Surrogate-model predictions

Q: What does ML-estimated r²SCAN+rVV10 give for Pd$_{16}$S$_7$ (110) [I$\bar{4}$3m] grown on PtCoO$_2$ (0001) [R$\bar{3}$m]?
A: The work of interfacial separation is 4.24 J m-2.